# Machine-learning estimates (not first-principles results)

1. ordered Mg₀.₂₅Cd₀.₅Zn₀.₂₅S [No. 82]: ML-r2SCAN mean lattice thermal conductivity with one isotope of each element at 300 K by the Boltzmann equation in r2SCAN 8.4 W/(m K)
2. C₃₅H₂₇N₃O₂ [No. 5], temp. 300 K: ML-r²SCAN+rVV10 isotopically pure lattice thermal conductivity 1.49 W/(m K)
3. CaO₆Te₂Zn [No. 14]: ML-r2SCAN mean lattice thermal conductivity with one isotope of each element at 300 K by the Boltzmann equation in r2SCAN 1.36 W/(m K)
4. CuO₂Rb₅Te [No. 123], temp. 300 K: ML-r²SCAN+rVV10 isotopically pure lattice thermal conductivity 0.92 W/(m K)
5. ordered InSb₀.₂₅P₀.₇₅ [No. 121]: ML-r²SCAN+rVV10 mean lattice thermal conductivity with one isotope of each element at 300 K by the Boltzmann equation in r2SCAN 19.3 W/(m K)
6. LaSb7O19 [P1], temperature: 300: ML-r2SCAN mean lattice thermal conductivity with one isotope of each element at 300 K by the Boltzmann equation in r2SCAN 7.8 W/(m K)
7. Li4Al3Ge3O12Cl [P-43n], at 300 K: ML-r2SCAN isotopically pure lattice thermal conductivity 8.9 W/(m K)
8. La₆O₁₅Ru₄Se₄Te₂Ti₂ [No. 156], temp. 300 K: ML-r²SCAN+rVV10 isotopically pure lattice thermal conductivity 4.2 W/(m K)
9. La₂ScGaO₆ (lanthanum scandium gallium oxide) [No. 14]: ML-r2SCAN mean lattice thermal conductivity with one isotope of each element at 300 K by the Boltzmann equation in r2SCAN 4.6 W/(m K)
10. BiS₄Te [No. 1], temperature: 300: ML-r²SCAN+rVV10 mean lattice thermal conductivity with one isotope of each element at 300 K by the Boltzmann equation in r2SCAN 0.74 W/(m K)
11. RbLaO₂ (rubidium lanthanum oxide) [No. 17]: ML-r2SCAN mean lattice thermal conductivity with one isotope of each element at 300 K by the Boltzmann equation in r2SCAN 2.47 W/(m K)
12. intermetallic RuGa₂ [No. 70], temp. 300 K: ML-r2SCAN isotopically pure lattice thermal conductivity 7.9 W/(m K)
13. FeGeNbO6 [Fdd2], at 300 K: ML-r²SCAN+U isotopically pure lattice thermal conductivity 6.7 W/(m K)
14. rubidium trifluorozincate [No. 140], temp. 300 K: ML-r2SCAN isotopically pure lattice thermal conductivity 2.75 W/(m K)
15. Be₂Ge₅P₁₀SnSr₃ [No. 166], temp. 300 K: ML-r2SCAN isotopically pure lattice thermal conductivity 4.7 W/(m K)
16. Na2ZrPt2O7 [P-1], at 300 K: ML-r2SCAN isotopically pure lattice thermal conductivity 6.5 W/(m K)